Neural-network predictions for materials that may not exist (not calculations)

With ML-r2SCAN+rVV10, we obtain for cubic CsBr(110) deposited on monoclinic AlNbO4(110) (remark: this method failed a lab check) an ideal work of separation of 0.45 J m-2.
With ML-r2SCAN+rVV10, we obtain for face-centered cubic Au(111) deposited on tetragonal Mo3B2(100) (remark: this method failed a lab check) an ideal work of separation of 3.46 J m-2.
Calculations on hexagonal Mg(0001) deposited on cubic LaZn(110) with ML-r2SCAN+rVV10 (remark: this method failed a lab check) yield an ideal work of separation of 1.47 J m-2.
With ML-r2SCAN+rVV10, we obtain for hexagonal Be(0001) deposited on t-ZrO2(101) (remark: this method failed a lab check) an ideal work of separation of 1.11 J m-2.
Calculations on cubic ScPt3(111) deposited on fcc Cu(111), lattice match 3 with ML-r2SCAN+rVV10 (remark: this method failed a lab check) yield an ideal work of separation of 3.68 J m-2.
Calculations on tetragonal SrO2(001) deposited on tetragonal CuAlS2(110) with ML-r2SCAN+rVV10 (remark: this method failed a lab check) yield an ideal work of separation of 0.66 J m-2.
Calculations on orthorhombic GeSe(001) deposited on cubic GaAs(111)B with ML-r2SCAN+rVV10 (remark: this method failed a lab check) yield an ideal work of separation of 0.68 J m-2.
Calculations on trigonal Ta2C(0001) deposited on cubic HoTe(100) with ML-r2SCAN+rVV10 (remark: this method failed a lab check) yield an ideal work of separation of 2.34 J m-2.
Calculations on tetragonal TaRu(110) deposited on eulytine-type Bi4Ge3O12(100) with ML-r2SCAN+rVV10 (remark: this method failed a lab check) yield an ideal work of separation of 3.10 J m-2.
Calculations on hexagonal TaB2(10-11) deposited on cubic CuI(110) with ML-r2SCAN+rVV10 (remark: this method failed a lab check) yield an ideal work of separation of 0.76 J m-2.
Calculations on rhombohedral HgIn(01-12) deposited on polar orthorhombic ZrO2(110) with ML-r2SCAN+rVV10 (remark: this method failed a lab check) yield an ideal work of separation of 0.88 J m-2.
With ML-r2SCAN+rVV10, we obtain for body-centered cubic V(111) deposited on cubic TiC(100) (remark: this method failed a lab check) an ideal work of separation of 4.48 J m-2.